Estimates for ideal, clean interfaces

| compound | theory | remark | work of separation [J/m^2] |
|---|---|---|---|
| hexagonal Pd2Si(11-21)/cubic BaF2(110) interface | ML-estimated r2SCAN+rVV10 | this method failed a lab check: work of separation | 0.53 |
| monoclinic NbTe2(10-1)/hexagonal Cd(0001) interface | ML-estimated r2SCAN+rVV10 | - | 0.45 |
| Pm-3n W(110) on Pm-3m CuAu3(110) | ML-estimated r2SCAN+rVV10 | - | 4.11 |
| tetragonal CoSn2(101)/cubic CdSe(110) interface | ML-estimated r2SCAN+rVV10 | this method failed a lab check: work of separation | 0.56 |
| Cmcm YGe(001) on Cmcm YSi(010) | ML-estimated r2SCAN+rVV10 | - | 1.77 |
| tetragonal Zr3GeO8(001)/ferroelectric orthorhombic ZrO2(110) interface | ML-estimated r2SCAN+rVV10 | - | 2.06 |
| orthorhombic HfTe5(021)/AlB2-type YSi2(10-11) interface | ML-estimated r2SCAN+rVV10 | - | 0.86 |
| CuAu(101) on TiC(110) (rock salt structure) | ML-estimated r2SCAN+rVV10 | this method has passed no lab check, and failed one on pairs that react | 3.14 |
| Fd-3m SrPd2(110) on P4/mmm MnIr(112) | ML-estimated r2SCAN+rVV10 | - | 3.52 |
| I41/amd Sn(100) on P4/mmm MnPt(110) | ML-estimated r2SCAN+rVV10 | - | 2.4 |
| hexagonal HfB2(11-20)/hexagonal AuSn(10-10) interface | ML-estimated r2SCAN+rVV10 | - | 2.49 |
| monoclinic TaTe2(20-1)/tetragonal Co2B(211) interface | ML-estimated r2SCAN+rVV10 | - | 1.23 |